Estimated by a model fitted to DFT

ML-estimated HSE06 hybrid DFT gives Se on C's site next to interstitial Cr in 3C-SiC (space group F-43m) a binding energy of the complex for (Se(C)-Cr(i))[+] formed from Se(C)[2+] + Cr(i)[0] + e⁻ (positive = bound) of 0.3 eV.
surrogate HSE06 hybrid DFT predicts that a cobalt interstitial defect adjacent to the oxygen self-interstitial in ferroelectric orthorhombic HfO2 has a binding energy of the complex for (Co(i)-O(i))[3+] formed from Co(i)[3+] + O(i)[0] (positive = bound) of 0.27 eV.